* Ge<sub>0.39</sub>Te<sub>0.33</sub>S<sub>0.28</sub> glass: ML-r2SCAN+rVV10 (remark: a learned potential made the glass) ρ 4.47 g cm⁻³
* TlTaF<sub>6</sub>(0001) surface in R-3m: ML-PBEsol ionisation energy 8.18 eV
* Ag3SbSe2S2 in C2, Ba on Ag's site, in the growth that favours it most: ML-r2SCAN+rVV10 with HSE06 band edges (remark: further charges may be stable) formation energy with the Fermi level at midgap 1.33 eV
* glassy Sn<sub>0.73</sub>Sb<sub>0.27</sub>: ML-r2SCAN (remark: a learned potential made the glass) static dielectric constant 28.6